Output of a DFT surrogate for materials that may not exist.

[ML-r2SCAN+rVV10] glassy Se0.69In0.16Ge0.15 (remark: a learned potential made the glass): material density = 4.73 g/cm^3
[ML-r2SCAN+rVV10] amorphous Zr2Se53Te45 (remark: a learned potential made the glass): material density = 5.08 g/cm^3
[ML-r2SCAN+rVV10] amorphous Sn75Ga18Zn7 oxide (remark: a learned potential made the glass): material density = 6.37 g/cm^3
[ML-r2SCAN+rVV10] glassy Si0.7Y0.15Na0.09Ca0.06O1.73 (remark: a learned potential made the glass): material density = 2.83 g/cm^3